Surrogate-model predictions

According to ML-predicted r2SCAN+rVV10, a bcc Cr(110)/monoclinic TiO(001) junction has a W_sep of 2.75 J m⁻².